Estimated by a model fitted to DFT

surrogate r2SCAN+rVV10 run on Hf2N2S(01-11) on top of BaMg2As2(10-11) finished: ideal work of separation (W_sep) = 0.8 J/m^2
surrogate r2SCAN+rVV10 run on Nb5Te4(110) on top of CrSb(0001) finished: ideal work of separation (W_sep) = 1.1 J/m^2